Rough figures, taken from calculations and perturbed at random.

Evaluating the valence band offset ΔEv (positive if lower in the top layer) for a bilayer with ZrSe2 on top of WTeS (remark: this method failed a lab check: barrier for holes) with approximate r2SCAN+rVV10 with HSE06 band edges gives -0.31 eV.
Q: What is the approximate r2SCAN+rVV10 with HSE06 band edges valence band offset ΔEv (positive if lower in the top layer) for a bilayer with MoS2 on top of MgPSe3 (remark: this method failed a lab check: barrier for holes)? A: about -0.11 eV.
At the approximate r2SCAN+rVV10 with HSE06 band edges level, the valence band offset ΔEv (positive if lower in the top layer) for a bilayer with Mo0.5W0.5Te2 on top of PtSeTe (remark: this method failed a lab check: barrier for holes) is -0.3 eV.
The approximate r2SCAN+rVV10 with HSE06 band edges valence band offset ΔEv (positive if lower in the top layer) for HfNI on ZrNBr (remark: this method failed a lab check: barrier for holes) is -1.77 eV.
Turning to a bilayer with HfS2 on top of Bi2Te2Se (remark: this method failed a lab check: barrier for holes), the approximate r2SCAN+rVV10 with HSE06 band edges valence band offset ΔEv (positive if lower in the top layer) amounts to about 0.93 eV.
Approximate r2SCAN+rVV10 with HSE06 band edges | SnS on MoS2 (remark: this method failed a lab check: barrier for holes) | valence band offset ΔEv (positive if lower in the top layer) | about -0.88 eV
The table lists the approximate r2SCAN+rVV10 with HSE06 band edges valence band offset ΔEv (positive if lower in the top layer) for a bilayer with MoTeSe on top of PtSeTe (remark: this method failed a lab check: barrier for holes) as about 0.72 eV.
